Estimates, from a fitted model

The ML-estimated longitudinal sound velocity v_L of Ta2Zr is close to 3.8 km/sec. The ML-estimated longitudinal sound velocity v_L of H2Mg3O16P4Pb2 is close to 5.1 km/sec.